Approximate values: calculated results with some random noise added.

In approximate DFT-HSE06, the association energy (neutral defects, positive means attraction) associated with O on S's site next to O on S's site in 2H-WS2 (P63/mmc) is -0.2 eV.
Within the approximate r2SCAN with hybrid band edges, after melting in r2SCAN approximation, the valence band offset (hole barrier) for the Sc₂Zr₂O₇–GaAs interface (remark: this method failed its lab check) takes the value 3.00 eV.
Question: For F on O's site next to Zr on Hf's site in HfO2 (Pca21), what is the minimum computed energy of the pair at 4.34 Å relative to the pair at its shortest separation (total charge +1) in approximate DFT-r2SCAN? Answer: about -0.10 eV.
The association energy (S_N (q = +1) + Vac_N (q = -1) + 2 e⁻ → (S_N-Vac_N) (q = -2), positive means attraction) that approximate DFT-HSE06 assigns to a vacancy–S defect pair (Vac_N–S_N) in BN (F4̄3m) (remark: S_N–v_N(-2) can rearrange into a lower defect; S_N–v_N(-2) has rearranged away from the named sites; S_N–v_N can rearrange into a lower defect; v_N can rearrange into a lower defect) is about 3.99 eV.
The approximate r2SCAN (VASP, cutoff ev: 450, mesh ang: 32) result for the segregation energy per point defect of a Σ11(113) grain boundary in Co with B in hole 1 is about -1.73 eV.
The table lists the approximate DFT-HSE06 E(solute in Si) − E(solute in Si₀.₇₅Ge₀.₂₅) for Li as an interstitial at the interface of Si on Si0.75Ge0.25(001) (1.66×10¹⁴ per cm²) (remark: the alloy is an ordered stand-in) as 0.11 eV.
Q: What is the approximate PBE0 (-/2-) double acceptor level above the valence band for a Ca–Ca defect pair (Ca_Zr–Ca_Zr) in monoclinic ZrO₂ (P2₁/c) (remark: the host may rearrange around Ca_Zr–Ca_Zr(-1); the host may rearrange around Ca_Zr–Ca_Zr(-2))? A: 1.85 eV.
In this work, the Schottky barrier height for holes for Ni₂Si in contact with InP(110) (remark: this method failed a lab check: a barrier's change between two contacts on one III–V crystal; this method failed a lab check: a barrier's change between two nitrides or other such compounds on Si or Ge) at the approximate r2SCAN with HSE06 band edges level is about 1.0 eV.
When Si on Hf's site next to Ta on Hf's site in HfZrO4 (Pc, an ordered alloy) is treated with approximate DFT-HSE06, the (2+/+) double donor level above the valence band is 1.1 eV.
The approximate r2SCAN+rVV10 value of the interfacial cleavage energy for a CuAu(101) coating on ζ-Fe2N-type W₂C(101) is about 3.05 J m-2.
If you need the Schottky barrier height for holes for crystalline MoZrN₂ in contact with ZrO₂, with 4.5 O/nm² at the interface (remark: a learned potential made the glass; doubtful), approximate r2SCAN with HSE06 band edges gives 3.1 eV.
Note on O in place of N at the interface of Al0.25Ga0.75N on GaN(0001) (2.85×10¹⁴ per cm²): partitioning energy (bulk Al₀.₂₅Ga₀.₇₅N minus bulk GaN) with approximate DFT-r2SCAN is -0.01 eV.
Here the minimum computed energy of the pair at 3.73 Å relative to the pair at its shortest separation (total charge 0) for a S–Mg defect pair (S_N–Mg_Ga) in GaN is given by approximate DFT-r2SCAN as about 0.35 eV.
For the valence-band edge of the film above that of the substrate for a film of HfS₂(0001) [P3̄m1] on AlN(0001)A [P6₃mc], the approximate r2SCAN+rVV10 with HSE06 band edges value is about 2.3 eV.
